# Predictions of a model fitted to DFT for real and hypothetical materials (not first-principles results)

amorphous Si48Al30Y22 oxide was studied in ML-r²SCAN (remark: a learned potential made the glass), where its predicted gap with tail states equals 4.62 eV.
melt-quenched amorphous Sb<sub>0.2</sub>Se<sub>0.59</sub>S<sub>0.21</sub> was studied in ML-r²SCAN+D3 (remark: a learned potential made the glass), where its predicted gap without tail states equals 1.17 eV.
melt-quenched amorphous Ge<sub>0.13</sub>S<sub>0.87</sub> was studied in ML-HSE (remark: a learned potential made the glass), where its predicted gap without tail states equals 3.23 eV.
melt-quenched amorphous Ga<sub>0.14</sub>Ge<sub>0.23</sub>Si<sub>0.19</sub>Se<sub>0.05</sub>S<sub>0.39</sub> was studied in ML-r²SCAN+D3 (remark: a learned potential made the glass), where its predicted gap without tail states equals 1.66 eV.
melt-quenched amorphous V<sub>0.1</sub>As<sub>0.21</sub>Se<sub>0.69</sub> was studied in ML-r²SCAN+D3 (remark: a learned potential made the glass), where its predicted gap without tail states equals 1.44 eV.
Within ML-r²SCAN, melt-quenched amorphous La<sub>0.54</sub>Al<sub>0.25</sub>Te<sub>0.21</sub>O<sub>1.6</sub> (remark: a learned potential made the glass) is found to have a predicted gap with tail states of 3.36 eV.
melt-quenched amorphous germanium strontium oxynitride (Sr/(Ge+Sr) = 0.16, N/(N+O) = 0.3) was studied in ML-r²SCAN (remark: a learned potential made the glass), where its predicted gap with tail states equals 2.69 eV.
Within ML-HSE, melt-quenched amorphous Ge<sub>0.12</sub>Sb<sub>0.12</sub>S<sub>0.76</sub> (remark: a learned potential made the glass) is found to have a predicted gap without tail states of 2.62 eV.